Surrogate-model predictions (not first-principles results)

At the ML-r2SCAN level, amorphous Sb44B6Se50 (remark: a learned potential made the glass) shows a dielectric constant κ (static) of 26.
At the ML-r2SCAN level, amorphous barium yttrium phosphorus oxide (Y/(Ba+Y+P) = 0.13, P/(Ba+Y+P) = 0.12) (remark: a learned potential made the glass) shows a dielectric constant κ (static) of 16.
According to ML-r2SCAN, amorphous Se-Ge-Te-In (33 at.% Ge, 18 at.% Te and 5 at.% In, balance Se) (remark: a learned potential made the glass) has a dielectric constant κ (static) of 15.
At the ML-r2SCAN level, amorphous SiAlBON (16.3 at.% Si, 13.8 at.% Al, 12.9 at.% B, 25.6 at.% O and 31.3 at.% N) (remark: a learned potential made the glass) shows a dielectric constant κ (static) of 7.2.
According to ML-r2SCAN, amorphous Ge71Zn29 oxide (remark: a learned potential made the glass) has a dielectric constant κ (static) of 9.
At the ML-r2SCAN level, amorphous Ga-S-Te (38 at.% S and 8 at.% Te, balance Ga) (remark: a learned potential made the glass) shows a dielectric constant κ (static) of 14.
According to ML-r2SCAN, amorphous HfZrMgSrON (18.4 at.% Hf, 13.6 at.% Zr, 4.8 at.% Mg, 3.2 at.% Sr, 36 at.% O and 24 at.% N) (remark: a learned potential made the glass) has a dielectric constant κ (static) of 23.
According to ML-r2SCAN, amorphous Ta89Ca6Si5 oxide (remark: a learned potential made the glass) has a dielectric constant κ (static) of 18.
At the ML-r2SCAN level, amorphous TaON (36.5 at.% Ta, 7.6 at.% O and 55.8 at.% N) (remark: a learned potential made the glass) shows a dielectric constant κ (static) of 26.
At the ML-r2SCAN level, amorphous niobium indium silicon lithium oxide (In/(Nb+In+Si+Li) = 0.39, Si/(Nb+In+Si+Li) = 0.09, Li/(Nb+In+Si+Li) = 0.06) (remark: a learned potential made the glass) shows a dielectric constant κ (static) of 17.
According to ML-r2SCAN, amorphous titanium boron germanium tantalum oxide (B/(Ti+B+Ge+Ta) = 0.24, Ge/(Ti+B+Ge+Ta) = 0.05, Ta/(Ti+B+Ge+Ta) = 0.04) (remark: a learned potential made the glass) has a dielectric constant κ (static) of 19.
At the ML-r2SCAN level, amorphous W45La37Hf18 oxide (remark: a learned potential made the glass) shows a dielectric constant κ (static) of 16.
At the ML-r2SCAN level, amorphous Si69Al19P12 oxide (remark: a learned potential made the glass) shows a dielectric constant κ (static) of 4.2.
According to ML-r2SCAN, amorphous La90Ga6B4 oxynitride with 50% N (remark: a learned potential made the glass) has a dielectric constant κ (static) of 28.
At the ML-r2SCAN level, amorphous Hf66Si17Y17 oxide (remark: a learned potential made the glass) shows a dielectric constant κ (static) of 16.
According to ML-r2SCAN, amorphous Ge-Te-Sb (27 at.% Te and 21 at.% Sb, balance Ge) (remark: a learned potential made the glass) has a dielectric constant κ (static) of 31.